ML estimates for possibly hypothetical materials (not simulated directly)

Task: estimate the ML-r2SCAN result for PbCd2ZrO6 in R3.
Answer: ab-plane effective electron mass 0.35 m0

Task: estimate the ML-r2SCAN result for Au3Ge2Pd17Sb4Sc6 in P3m1, no. 156.
Answer: cohesive energy per atom with spin-orbit coupling (SOC) 4.59 eV atom⁻¹

Task: estimate the ML-r2SCAN result for weberite-type O7TaY3 in C2221, no. 20.
Answer: predicted V(dE_g/dV) -0.02 eV

Q: What does ML-r2SCAN give for Ag2CuF6Sr in P21/c, no. 14?
A: The predicted V(dE_g/dV) is 1.86 eV.

Task: estimate the ML-r2SCAN result for BNi5 in P63/mcm, no. 193.
Answer: crystal density 8.59 g cm⁻³

Q: What does ML-r2SCAN+rVV10 and r2SCAN give for AgNa2P in Cmcm, no. 63?
A: The highest polar LO phonon frequency is 331 1/cm.

Task: estimate the ML-r2SCAN result for Ga2OSe3Zn in P1, no. 1.
Answer: lattice contribution to the static dielectric constant 3.82

Q: What does ML-r2SCAN give for MoWAl in P4/nmm?
A: The total DOS at the Fermi energy is 0.452 per eV per atom.